Estimates, from a fitted model

For each compound: ML-estimated lattice parameter [nm]; ML-estimated θ_D [K]
Gd2K3H3F12 (space group Ia-3d): 0.94, 276
RbTiCl3 (space group P63cm, No. 185): 0.85, 199
Cs2SiH6 (space group Fm-3m): 0.94, 179
Mn1.89Fe1.11Si (space group P63/mmc, No. 194): 0.570, 504
STb5Sn3 (space group P63/mcm): 0.89, 231
Al2Tl (space group P6/mmm): 0.396, 185
Cs2Cd2S3O12 (space group P213, No. 198): 1.08, 268
Hf0.0289Zr0.0051Mo0.816B2 (space group P6/mmm, No. 191): 0.315, 772
Ca2Mn3Sb2O2 (space group I4/mmm, No. 139): 0.416, 254
Zn3.9Co0.1B6SO12 (space group I-43m, No. 217): 0.83, 694
BaNd2Se4 (space group I-43d, No. 220): 0.97, 223
Ag6ClWS8 (space group P63mc): 0.91, 164
EuRh4B4 (space group P42/nmc, No. 137): 0.631, 419
TiFeSnCd (space group Fm-3m, No. 225): 0.69, 285
Pb0.97Mn0.03O (space group Fm-3m, No. 225): 0.71, 170
Cu3Cl0.98O0.0425S0.0075 (space group Pm-3m, No. 221): 0.587, 250
Ta2Cr3Ir (space group P63/mmc, No. 194): 0.483, 386
LiAlNiF6 (space group P42/mnm, No. 136): 0.492, 565
RbNaSeO4 (space group P31c, No. 159): 0.621, 282
RbZnScF6 (space group Fd-3m, No. 227): 0.97, 340
CeB1.24Pt4.96 (space group Pm-3m): 0.432, 247
BAs0.92Sb0.08 (space group F-43m, No. 216): 0.536, 631
NdSiMn3 (space group Pm-3m, No. 221): 0.455, 352
AgPb3SbO6 (space group R-3c, No. 167): 0.94, 232
Al6Zn4SO12 (space group I-43m, No. 217): 0.84, 559
manganic phosphate (space group P42/mnm, No. 136): 0.67, 518
HgPbPt2 (space group Fm-3m, No. 225): 0.592, 160
Y0.25Lu0.75SbPt (space group F-43m): 0.67, 259
RbFe2Se2 (space group I4/mmm): 0.403, 197
V3LiZr2O12 (space group R-3c): 0.80, 435
Li2GaPd (space group F-43m, No. 216): 0.604, 294